Predictions of a model fitted to DFT for materials that may not exist.

Cs2KAmBr6 (space group Fm-3m)
functional: ML-r2SCAN+rVV10
effective mass of a hole (m*_h): 6.5 m_e

O3TlY (space group P-3c1)
functional: ML-r²SCAN
effective mass of a hole (m*_h): 2.34 m_e

BaF5In (space group Immm)
functional: ML-r²SCAN
effective mass of a hole (m*_h): 3.9 m_e

Cd4Mg3S9Zn2 (space group Imm2)
functional: ML-r2SCAN+rVV10
effective mass of a hole (m*_h): 1.11 m_e